According to ML-DD-r2SCANH with spin-orbit coupling, Ca2Be2In3B3N14 (P21/c) has a predicted energy gap of 3.86 eV.
At the ML-r2SCAN with HSE06 band edges level, NbPd3 deposited on Ge (111) (remark: this method failed a lab check) shows a barrier height Φ_Bn of 0.61 eV.
At the ML-r2SCAN+rVV10 level, an OsP2 (101)/cubic GeTe (100) junction (remark: this method failed a lab check) shows a separation work of 1.63 J/m^2.
At the ML-RPBE level, the (110) surface of Pt2Pd2ZnIn3 (Pn-3m) shows an O adsorption energy (RPBE) of 1.21 eV.
At the ML-r2SCAN+U level, a (10-3) slab of CrKAs2O7 (P-1) (from the bulk band edges) shows an ionization potential of 7.00 eV.
According to ML-r2SCAN+rVV10, melt-quenched amorphous aluminum magnesium silicon oxide (Al0.61Mg0.32Si0.07O1.375) (remark: a learned potential made the glass) has a volumetric mass density of 3.00 g/cm³.
According to ML-r2SCAN0, RhYB2O6 (C2/c) has an ion-clamped dielectric constant of 3.95.
At the ML-r2SCAN meta-GGA level, CdAg2SiTe2S2 (C2) (T/K = 300) shows a phonon thermal conductivity of the isotopically pure crystal of 0.57 W/(m·K).
At the ML-r2SCAN with HSE06 band edges level, a selenium monovacancy in CdCu2SiSeS3 (Cm) (at the defect's most favorable μ limit) (remark: further charges may be stable) shows a defect formation energy E^f for a mid-gap Fermi level of 1.83 eV.
According to ML-r2SCAN meta-GGA, crystalline TiYC2 on amorphous HfO2 (remark: a learned potential made the glass) has an ideal work of separation with unrelaxed surfaces of 3.53 J/m^2.
At the ML-HSE06 hybrid DFT level, a copper monovacancy in CuYTe2 (P3m1) (remark: further charges may be stable) shows a (0/-) charge transition level above the VBM of 0.01 eV.
According to ML-r2SCAN+rVV10, melt-quenched amorphous Al29.1Zr10.2O54N6.7 (remark: a learned potential made the glass) has a volumetric mass density of 3.89 g/cm³.